Estimated by a model fitted to DFT

Within ML-hybrid DFT (HSE06), the La(Si)-Co(i) associate in hafnon (HfSiO4) (remark: shallow levels aren't counted) is found to have an E(+/0) - E_VBM of 3.55 eV. Within estimated hybrid DFT (HSE06), Ge on C's site next to interstitial Fe in 4H-SiC (P63mc) (remark: shallow levels aren't counted) is found to have an E(2+/+) - E_VBM of 0.62 eV.